Surrogate-model predictions

monoclinic HfO2, Nb_Hf-W_Hf complex; estimated HSE06; complex binding energy, Nb_Hf(+1) + W_Hf(+2) → Nb_Hf–W_Hf(+3) -0.23 eV